Estimated by a model fitted to DFT

{"formula": "monoclinic HfO2", "case": "Ba_Hf substitutional defect next to an extra Mn atom between lattice sites", "xc": "ML-HSE06", "remark": "shallow levels aren't counted", "E(-2/-3) − E_VBM [eV]": 4.91}
{"formula": "2H-AlN", "case": "Cd on Al's site next to K on Al's site", "xc": "estimated HSE06", "remark": "shallow levels aren't counted", "transition level above valence band (+2/+1) [eV]": 0.11}
{"formula": "β-Si3N4", "case": "single La atom replacing Si immediately neighbouring a single Si interstitial", "xc": "ML-HSE06", "charge-conserving binding energy for La_Si(-1) + Si_i(+1) → La_Si–Si_i(0) [eV]": 1.38}
{"formula": "wurtzite GaN", "case": "W_Ga + V_Ga complex, q = 0", "xc": "ML-HSE06", "migration barrier [eV]": 2.88}
{"formula": "alpha-Al2O3", "case": "Ta at a site normally held by Al in the first coordination shell of a single Mg atom replacing Al", "xc": "ML-estimated HSE06", "remark": "shallow levels aren't counted", "energy of the -1/-2 transition above the valence band top [eV]": 7.72}
{"formula": "4H-SiC", "sg": "P63mc", "case": "Ag_Si-Ga_Si pair", "xc": "ML-estimated HSE06", "stabilization energy of the pair in Ag_Si(0) + Ga_Si(-1) → Ag_Si–Ga_Si(-1) [eV]": 0.09}
{"formula": "zinc-blende GaAs", "sg": "F-43m", "case": "nearest-neighbour pair of interstitial Na and an extra Li atom between lattice sites", "xc": "ML-predicted HSE06", "binding energy of the 0 complex [eV]": -0.05}
{"formula": "HfZrO4", "sg": "Pc", "case": "carbon at a hafnium site next to a silicon atom occupying a hafnium site, an ordered alloy", "xc": "ML-estimated HSE06", "binding energy (positive if they attract) (C_Hf(0) + Si_Hf(+1) → C_Hf–Si_Hf(+1)) [eV]": 1.29}
{"formula": "monoclinic ZrO2", "case": "Fe occupying one Zr site paired with one F atom in an interstitial position at nearest-neighbour distance", "xc": "ML-predicted HSE06", "binding energy (positive if they attract) (Fe_Zr(+1) + F_i(0) → Fe_Zr–F_i(+1)) [eV]": 0.42}
{"formula": "bulk 2H-MoS2", "case": "Zn_Mo-H_i pair", "xc": "estimated HSE06", "remark": "shallow levels aren't counted", "transition level above valence band (0/-1) [eV]": 0.16}
{"formula": "Si2N2O", "sg": "Cmc21", "case": "complex of the C-on-N substitution and a single Mg atom replacing Si at nearest-neighbour separation", "xc": "surrogate HSE06", "complex binding energy, C_N(-1) + Mg_Si(-2) → C_N–Mg_Si(-3) [eV]": -2.05}
{"formula": "β-Ga2O3", "case": "nearest-neighbour pair of the Ga vacancy and a single Y atom replacing Ga", "xc": "ML-predicted HSE06", "pair binding energy (Y_Ga(0) + v_Ga(+1) → Y_Ga–v_Ga(+1)) [eV]": 0.08}
{"formula": "bulk 2H-WSe2", "case": "complex of substitutional Sc on the W site and Cu occupying one W site at nearest-neighbour separation", "xc": "ML-estimated HSE06", "remark": "shallow levels aren't counted", "-2/-3 level below the conduction band minimum [eV]": 0.39}
{"formula": "wurtzite ZnO", "sg": "P63mc", "case": "Be interstitial and an extra Fe atom between lattice sites side by side", "xc": "ML-predicted HSE06", "remark": "shallow levels aren't counted", "E_C − ε(+4/+3) [eV]": 1.85}
{"formula": "bixbyite In2O3", "sg": "Ia-3", "case": "Li at an interstitial site with the Nb_In substitutional defect as its nearest neighbour", "xc": "surrogate HSE06", "pair binding energy for a Fermi level at the conduction band's bottom [eV]": -0.61}
{"formula": "Si-I", "case": "complex of vanadium at an interstitial site and tin on a lattice site", "xc": "surrogate HSE06", "remark": "shallow levels aren't counted", "(2+/1+) defect level below the bottom of the conduction band [eV]": 0.74}
{"formula": "quartz-type GeO2", "case": "interstitial Li beside F substituting for O", "xc": "ML-predicted HSE06", "complex binding energy, F_O(-1) + Li_i(+1) → F_O–Li_i(0) [eV]": 1.51}
{"formula": "rutile SnO2", "sg": "P42/mnm", "case": "nearest-neighbor pair of Sb at a Sn site and C at an O site", "xc": "ML-predicted HSE06", "neutral complex dissociation energy [eV]": 1.65}
{"formula": "hafnon, HfSiO4", "case": "nearest-neighbor pair of phosphorus substituting for hafnium and a K_Hf substitution", "xc": "estimated HSE06", "remark": "shallow levels aren't counted", "transition level above valence band (-4/-5) [eV]": 7.07}
{"formula": "zinc-blende GaP", "case": "nearest-neighbour configuration of one As atom in place of a host Ga atom and an interstitial N atom", "xc": "ML-HSE06", "binding energy at E_F = the valence band's top [eV]": 0.09}